What's the ML-estimated mean atomic volume of SnCr$_6$C$_2$Ge$_{10}$O$_{32}$F$_2$? It's 13.70 Å³ per atom.
P4/mmm CCr2NdSi2 (ML-estimated atomic volume Ω: 14.69 Å³)
The ML-estimated volume per atom associated with SnHgS$_2$ is 24.6 Å³.
IIRC the ML-estimated atomic volume Ω of La$_3$Ta$_2$As$_6$ is around 24 Å³/atom.
The ML-estimated volume per atom of Ag$_3$P$_2$IO$_6$ is usually quoted as 15.49 Å³/atom.
ML-estimated average volume per atom of Ag$_2$NaLuF$_6$ at 300 K: 14.24 Å³
Datasheet — CdP2H12C4Cl4O4
ML-estimated average volume per atom ........ 12.7 Å³
- Na$_2$Tb$_6$Cr$_6$TeC$_{11}$: ML-estimated volume per atom ~ 14.5 Å³
Parameter used for INO$_7$F$_4$ — ML-estimated mean atomic volume: 14.46 Å³ per atom
In CsHfAgS$_3$, ML-estimated volume per atom V₀ is 26 Å³.
entry: CeAu2As8 | ML-estimated volume per atom | 24 Å^3
The ML-estimated volume per atom of F1 Ga1 O4 S1 is generally given as 11.56 Å³.
ML-estimated atomic volume (CsZnAsSe$_3$): 30.6 Å³